Approximate values from a learned model (not simulated directly)

Q: What does ML-r²SCAN+U give for MgMoF$_6$ (No. 43)?
A: The electron effective mass is 17 m_e.

Task: estimate the ML-r²SCAN+rVV10 result for SSe (No. 19).
Answer: electron effective mass 1.1 m_e

Task: estimate the ML-r²SCAN result for TlSr$_2$RuO$_6$ (No. 12).
Answer: electron effective mass 0.9 m_e

Q: What does ML-r²SCAN+rVV10 give for Cs$_6$Ce$_2$Th$_4$S$_{15}$ (No. 18)?
A: The electron effective mass is 33 m_e.